Estimates for ideal, clean interfaces

crystal  theory  remark  work of separation [J/m²]
monoclinic Nb6C5 (021)/trigonal Ac2O3 (0001) interface  ML-predicted r²SCAN+rVV10  this method failed a lab check: work of separation  1.7
orthorhombic PtGe2 (110)/cubic BaS (100) interface  ML-predicted r²SCAN+rVV10  this method failed a lab check: work of separation  0.6
orthorhombic SrNbO3 (100)/monoclinic Ca3WO6 (010) interface  ML-predicted r²SCAN+rVV10  this method failed a lab check: work of separation  2.8
I4/mcm Mo2B(001) on Pm-3m KMgF3(110)  ML-predicted r²SCAN+rVV10  this method failed a lab check: work of separation  0.7